We used a machine-learned model to estimate what the named method would give for every value below; these are not calculations or measurements. Some random noise has been added.

Note on Ti-terminated Ti₂AlN(0001) covered first with O at 13.1 atoms per nm² and then with Ir(111) (remark: this method has passed no lab check, and failed one on pairs that react): relaxed work of separation (cost per unit area of detaching the film, with the impurity on the more favourable face) with ML-estimated r²SCAN+rVV10 is 0.32 J m-2.
In the case of Pd(111) on ZnWO₄(010) with 0.15 ML of Al trapped beneath the film (remark: this method failed a lab check: a work of adhesion's change between two substrates), the relaxed separation work (lower of the values for leaving the impurity on the film or on the substrate) from ML-estimated r²SCAN+rVV10 is 1.2 J m-2.
For reference, the ML-estimated r²SCAN+rVV10 relaxed separation work for a film of Pd(111) on BaO-terminated BaSnO₃(001) with 2.9e14 atoms/cm² of S at the interface (remark: this method failed a lab check: a work of adhesion's change between two substrates) is 0.8 J m-2.
For the Bi(0001)/rutile-structured SiO₂(110) junction incorporating Ti at a dose of 1.3e15 cm^-2 (remark: not checked against measurements), we find the ML-estimated r²SCAN work of adhesion (energy per area to part the interface into relaxed surfaces, leaving the impurity where the energy is lower) to be 1.2 J m-2.
As for an interface holding a sheet density of 1.2e15 F atoms per cm² between Au(001) and LiYF₄(112) (remark: this method failed a lab check: a work of adhesion's change between two substrates), the work of separation (relaxed, with the impurity staying on whichever surface gives the lower energy) with ML-estimated r²SCAN+rVV10 comes out at 0.8 J m-2.
The ML-estimated r²SCAN data give the relaxed film-substrate work of separation for the interface between Os(0001) and Nb₂O₅(110) containing N at 0.42 monolayer coverage (remark: not checked against measurements) as 0.6 J m-2.
Here the relaxed work of adhesion for Rh(111) on O-terminated PdCoO₂(0001) with 10.4 atoms/nm² of S between them (remark: not checked against measurements) is given by ML-estimated r²SCAN as about 0.0 J m-2.
If you need the work of separation (relaxed separated slabs minus the joined interface, per unit area, with the impurity on its preferred side) for Os(0001) in contact with C54-structured TiSi₂(010) across an interface containing Si at 0.38 monolayer coverage (remark: this method has passed no lab check, and failed one on pairs that react), ML-estimated r²SCAN+rVV10 gives 3.43 J m-2.
This section concerns Cu(111) deposited over B at an areal density of 12.4 nm^-2 on La₂SiO₅(100) (remark: not checked against measurements), whose impurity-modified work of separation in ML-estimated r²SCAN is about 0.9 J m-2.
The short answer is that the ML-estimated r²SCAN work of adhesion (energy per area to part the interface into relaxed surfaces, leaving the impurity where the energy is lower) for a film of Pb(001) on RhSi(110) with P at 3.2 atoms per nm² at the interface (remark: not checked against measurements) is about 0.5 J m-2.
Property: work of adhesion (energy per area to part the interface into relaxed surfaces, leaving the impurity where the energy is lower); system: Ni(111) on corundum-structured Al₂O₃(112̄0) with 0.57 ML of C where the two meet (remark: this method failed a lab check: a work of adhesion's change between two substrates); ML-estimated r²SCAN+rVV10 value: about 0.34 J m-2.
Modelling Cu(111) in contact with B-terminated TaB₂(0001) across an interface containing H at an areal density of 12.1 nm^-2 (remark: not checked against measurements) with ML-estimated r²SCAN, one finds that the relaxed separation work is 0.32 J m-2.
The ML-estimated r²SCAN+rVV10 data give the relaxed separation energy per unit area for Sb(0001) on Si-terminated W₅Si₃(110) with Cr at a dose of 3.7e14 cm^-2 between them (remark: this method has passed no lab check, and failed one on pairs that react) as about 1.9 J m-2.
